Surrogate-model predictions

Task: estimate the surrogate r2SCAN+rVV10 result for Na(110) on GeO2(0001) (quartz structure) (remark: this method failed a lab check: a work of adhesion's change between two substrates).
Answer: ideal work of separation 0.77 J m⁻²

Q: What does surrogate r2SCAN+rVV10 give for cubic MgCu2 (100) with a tetragonal Nb4O5 (100) overlayer?
A: The ideal work of separation is 2.83 J m⁻².

Q: What does surrogate r2SCAN+rVV10 give for cubic V3Ge (111) with a cubic dirhodium phosphide (111) overlayer?
A: The ideal work of separation is 4.19 J m⁻².

Task: estimate the surrogate r2SCAN+rVV10 result for Pm-3m ScPt(111) on Fm-3m SnTe(111) (remark: this method failed a lab check: work of separation).
Answer: ideal work of separation 1.71 J m⁻²

Q: What does surrogate r2SCAN+rVV10 give for orthorhombic silver copper sulfide (110) with an orthorhombic iron diphosphide (101) overlayer?
A: The ideal work of separation is 1.32 J m⁻².

Q: What does surrogate r2SCAN+rVV10 give for P63mc CuI(10-10) on Fm-3m Li2O(111)?
A: The ideal work of separation is 0.21 J m⁻².

Q: What does surrogate r2SCAN+rVV10 give for P63/mmc Ti2GaC(0001) on Pm-3m Cu3Au(111)?
A: The ideal work of separation is 4.13 J m⁻².

Task: estimate the surrogate r2SCAN+rVV10 result for cubic NdPt2 (100) with a cubic platinum (110) overlayer.
Answer: ideal work of separation 4.56 J m⁻²

Task: estimate the surrogate r2SCAN+rVV10 result for I4/mcm Ta2Si(112) on P42/mnm MoO2(101).
Answer: ideal work of separation 3.72 J m⁻²

Q: What does surrogate r2SCAN+rVV10 give for monoclinic arsenic triselenide (010) with an orthorhombic gadolinium orthogallate (100) overlayer?
A: The ideal work of separation is 0.36 J m⁻².

Q: What does surrogate r2SCAN+rVV10 give for tetragonal barium orthostannate (001) with a tetragonal AgIn5Se8 (001) overlayer?
A: The ideal work of separation is 0.49 J m⁻².

Q: What does surrogate r2SCAN+rVV10 give for titanium aluminide (101)/B-terminated magnesium diboride (10−14) (remark: this method has passed no lab check, and failed one on pairs that react)?
A: The ideal work of separation is 2.64 J m⁻².

Q: What does surrogate r2SCAN+rVV10 give for cubic ruthenium monosilicide (110) with a monoclinic zinc metavanadate (10-1) overlayer?
A: The ideal work of separation is 1.4 J m⁻².

Task: estimate the surrogate r2SCAN+rVV10 result for orthorhombic molybdenum trioxide (100) with an orthorhombic antimony trisulfide (101) overlayer.
Answer: ideal work of separation 0.16 J m⁻²

Task: estimate the surrogate r2SCAN+rVV10 result for orthorhombic tungsten diphosphide (021) with a cubic nickel disilicide (111) overlayer.
Answer: ideal work of separation 1.53 J m⁻²

Q: What does surrogate r2SCAN+rVV10 give for cubic lutetium monosulfide (100) with a cubic rhodium (110) overlayer?
A: The ideal work of separation is 3.56 J m⁻².